According to ML-r²SCAN+rVV10, quasi-harmonic to first order, Sc5Si2Bi2 in Cmce has a mean linear thermal expansion at 300 K by r2SCAN of 11.7 10⁻⁶/K.
According to ML-r²SCAN, quasi-harmonic to first order, Pd3As in #220 has a mean linear thermal expansion at 300 K by r2SCAN of 13.1 10⁻⁶/K.
At the ML-r²SCAN, quasi-harmonic to first order level, BaHfCd2SnB2O10 in #2 shows a mean linear thermal expansion at 300 K by r2SCAN of 6.6 10⁻⁶/K.
According to ML-r²SCAN, quasi-harmonic to first order, Pr4AsP3O16 in #141 has a mean linear thermal expansion at 300 K by r2SCAN of 4.3 10⁻⁶/K.
At the ML-r²SCAN, quasi-harmonic to first order level, La18InGa2As2P6 in #6 shows a mean linear thermal expansion at 300 K by r2SCAN of 10.1 10⁻⁶/K.
According to ML-r²SCAN+U, CaVO3 in #62 has a mean linear thermal expansion at 300 K of 9.8 ppm/K.
At the ML-r²SCAN, quasi-harmonic to first order level, YNiO2 in R-3m shows a mean linear thermal expansion at 300 K by r2SCAN of 2.7 10⁻⁶/K.
According to ML-DFT (r2SCAN), Ba6Si5O16 in #15 has a mean linear thermal expansion at 300 K of 11.2 ppm/K.
At the ML-DFT (r2SCAN) level, ZrSn in Pnma shows a mean linear thermal expansion at 300 K of 9.7 ppm/K.
At the ML-DFT (r2SCAN) level, SrTb2MoPRu4 in #59 shows a mean linear thermal expansion at 300 K of 8.7 ppm/K.
At the ML-r²SCAN, quasi-harmonic to first order level, TiPdPtRh in #3 shows a mean linear thermal expansion at 300 K by r2SCAN of 9.4 10⁻⁶/K.
According to ML-DFT (r2SCAN), Y6C2O in P42/mnm has a mean linear thermal expansion at 300 K of 7.9 ppm/K.
At the ML-DFT (r2SCAN) level, Hf6Ti2O5 in #164 shows a mean linear thermal expansion at 300 K of 7.0 ppm/K.
According to ML-DFT (r2SCAN), In12Ag2Sb2Rh11Au3 in P3m1 has a mean linear thermal expansion at 300 K of 12.8 ppm/K.
At the ML-r²SCAN, quasi-harmonic to first order level, Fe13Cd2Sn3 in #119 shows a mean linear thermal expansion at 300 K by r2SCAN of 14.8 10⁻⁶/K.
At the ML-r²SCAN+rVV10, quasi-harmonic to first order level, Zn3MnS4 in #121 shows a mean linear thermal expansion at 300 K by r2SCAN of 6.1 10⁻⁶/K.
At the ML-r²SCAN, quasi-harmonic to first order level, Y3Ti21Pt8C8 in #164 shows a mean linear thermal expansion at 300 K by r2SCAN of 7.6 10⁻⁶/K.
At the ML-r²SCAN, quasi-harmonic to first order level, BaBeSi in #194 shows a mean linear thermal expansion at 300 K by r2SCAN of 12.0 10⁻⁶/K.
According to ML-DFT (r2SCAN), BaPtSi in #198 has a mean linear thermal expansion at 300 K of 8.6 ppm/K.
At the ML-r²SCAN+U level, CaWSbO6 in #15 shows a mean linear thermal expansion at 300 K of 7.7 ppm/K.
At the ML-r²SCAN+rVV10 level, SrAg2In6 in P2/m shows a mean linear thermal expansion at 300 K of 20.1 ppm/K.
According to ML-r²SCAN, quasi-harmonic to first order, K8La2FeSi50 in #223 has a mean linear thermal expansion at 300 K by r2SCAN of 8.7 10⁻⁶/K.
According to ML-DFT (r2SCAN), Al3Si2 in P4/mbm has a mean linear thermal expansion at 300 K of 15.4 ppm/K.
At the ML-DFT (r2SCAN) level, Zn2SeTe in #115 shows a mean linear thermal expansion at 300 K of 8.3 ppm/K.